Estimates from a network trained on simulations for real and hypothetical materials (not first-principles results)

Mg on In's site in Ag2InAlSe4 in I-4 was studied in ML-r²SCAN+rVV10 with HSE06 band edges (remark: further charges may be stable), where its acceptor ionization energy (0/-) equals 0.1 eV. Li at the Cd position in Cd$_{3}$(AsO$_{4}$)$_{2}$ in P2$_{1}$/c was studied in ML-HSE06 hybrid DFT (remark: further charges may be stable), where its acceptor ionization energy (0/-) equals 0.7 eV.